{"compound": "RuAl(110)/corundum-type Ga2O3(11−20)", "method": "ML-r2SCAN+rVV10", "remark": "this method failed a lab check", "work of separation [J/m²]": 1.99}
{"compound": "In(101)/MgF2(101)", "method": "ML-r2SCAN+rVV10", "remark": "this method failed a lab check", "work of separation [J/m²]": 0.32}
{"compound": "AgMg(110)/Sr-ended SrHfO3(010)", "method": "ML-r2SCAN+rVV10", "remark": "this method failed a lab check", "work of separation [J/m²]": 0.85}
{"compound": "Cu(111)/MgO(110)", "method": "ML-r2SCAN+rVV10", "remark": "this method failed a lab check", "work of separation [J/m²]": 1.75}
{"compound": "Co(0001)/Hf-ended HfB2(0001)", "method": "ML-r2SCAN+rVV10", "remark": "this method failed a lab check", "work of separation [J/m²]": 5.00}
{"compound": "Pd(111) on Al-ended AlB2(10−14) (aluminium diboride structure)", "method": "ML-r2SCAN+rVV10", "remark": "this method failed a lab check", "work of separation [J/m²]": 3.88}
{"compound": "Mo(110)/WSi2(001)", "method": "ML-r2SCAN+rVV10", "remark": "this method failed a lab check", "work of separation [J/m²]": 4.73}
{"compound": "Sn(100)/SnO2(101)", "method": "ML-r2SCAN+rVV10", "remark": "this method failed a lab check", "work of separation [J/m²]": 1.25}
{"compound": "Fe(110)/Sr-ended SrHfO3(101)", "method": "ML-r2SCAN+rVV10", "remark": "this method failed a lab check", "work of separation [J/m²]": 1.35}
{"compound": "Na(110)/SrHfO3(001)", "method": "ML-r2SCAN+rVV10", "remark": "this method failed a lab check", "work of separation [J/m²]": 0.68}
{"compound": "Nb(110)/Ti5Si3(10−10)", "method": "ML-r2SCAN+rVV10", "remark": "this method failed a lab check", "work of separation [J/m²]": 4.26}
{"compound": "Tl(0001)/LaScO3(001)", "method": "ML-r2SCAN+rVV10", "remark": "this method failed a lab check", "work of separation [J/m²]": 0.58}
{"compound": "NiAl(110) on Sn-ended Ti2SnC(0001) (211 MAX structure)", "method": "ML-r2SCAN+rVV10", "remark": "this method failed a lab check", "work of separation [J/m²]": 2.08}
{"compound": "Sn(100) on TiSi(110) (FeB structure)", "method": "ML-r2SCAN+rVV10", "remark": "this method failed a lab check", "work of separation [J/m²]": 1.50}
{"compound": "Cu(111)/LiF(001)", "method": "ML-r2SCAN+rVV10", "remark": "this method failed a lab check", "work of separation [J/m²]": 0.37}
{"compound": "Sr(111)/RuSi(110)", "method": "ML-r2SCAN+rVV10", "remark": "this method failed a lab check", "work of separation [J/m²]": 2.11}